Formula	Space group	Theory	Result
MgCaAl4O8 (100)	P21	ML-DFT (r2SCAN)	VBM depth below vacuum 5.95 eV
NiBi2 on InAlAs2(001)	-	ML-DFT (r2SCAN)	specific interface energy γ_i 0.56 J/m²